| Formula | Symmetry | System | Method | Remark | Result |
|---|---|---|---|---|---|
| PbMg5Cd12Se6S12 | Cm | - | ML-r²SCAN+rVV10 | - | shear modulus 14.5 GPa |
| amorphous SiO2/HfO2 stack with an oxide layer whose cations are 50% indium and 50% vanadium | - | - | ML-r²SCAN | a learned potential made the glass; this method failed a lab check; the HfO2 is largely crystalline | threshold-voltage change (ΔVTH) -0.144 V |
| non-crystalline La0.68Sr0.32O1.077N0.175 | - | - | an ML model of a learned potential | - | volumetric mass density 5.13 g/cc |
| K2TeF6 | P-3m1 | - | ML-r²SCAN | - | formation energy per atom -2.60 eV per atom |
| Si10HgGe3N18 | Cm | (0 1 0) surface plane | ML-r²SCAN | - | ionization energy 5.69 eV |
| Sr3Pb/a-HfSiO4, with 2 interfacial O atoms per nm² | - | - | ML-r²SCAN | a learned potential made the glass; this method failed a lab check | effective metal work function 3.67 eV |
| LaIrSiO | P4/nmm | - | ML-r²SCAN | - | formation energy per atom -2.16 eV per atom |
| zinc magnesium antimonide (ZnMgSb2) | I-42d | - | ML-evGW0 | - | predicted bandgap 1.20 eV |